# Properties predicted by machine learning for known or invented materials (not simulated directly)

1. titanium molybdenum germanide (TiMo6Ge6) in P6/mmm, (0001) slab: ML-r²SCAN work function 4.91 eV
2. AlAs1−xSbx (x = 0.3125)/In0.125Al0.875As0.1875Sb0.8125 heterojunction, (110) orientation, at the in-plane lattice constant of Al0.75Ga0.25Sb: ML-HSE06 with spin–orbit coupling (remark: this method failed a lab check) ΔEc (In0.125Al0.875As0.1875Sb0.8125 relative to AlAs0.6875Sb0.3125) 0.56 eV
3. yttrium silver magnesium sulfide (YAgMgS3) in P21/m: ML-r2SCAN+rVV10 effective mass (holes) 0.90 m_0
4. amorphous ZnO-In2O3-Al2O3 (21.1 mol% In2O3 and 19.7 mol% Al2O3, balance ZnO): ML-r2SCAN+rVV10 (remark: a learned potential made the glass) formation energy -2.11 eV/atom
5. MoIr3 on AlGaN2(0001): ML-r2SCAN with HSE06 band edges (remark: this method failed a lab check) n-SBH 2.49 eV
6. cubic cadmium selenide (110)/antimony telluride (0001) heterojunction: ML-r2SCAN+rVV10 with HSE06 band edges ΔEv (CdSe relative to Sb2Te3) -0.98 eV
7. MnNi2Zn2 in C2/m: ML-r²SCAN (remark: without LO-TO splitting) highest-frequency Γ mode without LO–TO splitting 263 cm⁻¹
8. amorphous Zr73Co27 oxide: ML-r2SCAN with HSE06's shift (remark: a learned potential made the glass; this method failed a lab check) estimated Tauc bandgap Eg 4.33 eV